Source of all values: a machine-learned model estimating the named method's output, not calculations or measurements. Some random noise has been added.

For the defect in Ge (Fd-3m) made by adding the C_i defect to a vacant site bordered by three In in substitutional positions (remark: all defects neutral), estimated HSE06 gives the interstitial-to-cluster binding energy as 3.8 eV.
Going by estimated HSE06, the neutral complex binding energy for Ni at a site normally held by Ge adjacent to Ca occupying one Ge site in SiGe, ordered as zinc blende (the real alloy is random) should be 1.06 eV.
System: the Te3V cluster in Ge (Fd-3m) after capturing the Mn_i defect; functional: estimated HSE06; sequential binding energy (energy with which the preformed neutral cluster holds one further neutral interstitial): about 1.8 eV.
The estimated HSE06 number for the pair binding strength (energy by which the neutral pair lies below its separate neutral constituents) of a single Zr atom replacing Ge next to a substitutional Cl atom in germanium is 2.6 eV.
Note that the estimated HSE06 pair binding energy (energy of the isolated neutral defects minus that of the neutral pair) for an extra Li atom between lattice sites directly beside an extra Cu atom between lattice sites in SiGe, ordered as zinc blende (the real alloy is random) is 0.4 eV.
The entry for interstitial Ta immediately neighbouring a single As atom replacing Si in Si records the estimated HSE06 neutral-pair binding energy (positive when the pair is more stable than its separate neutral parts) as about 0.5 eV.
